Properties predicted by machine learning for materials that may not exist

* monoclinic Rb2PbTa2O7 (rubidium lead tantalum oxide) [Cm]: ML-r²SCAN formation energy -2.59 eV/atom